1. amorphous Sr0.8Si0.2O1.2 on monolayer MoS2: ML-r²SCAN with hybrid band edges (remark: a learned potential made the glass; this method failed a lab check) electron barrier 3.4 eV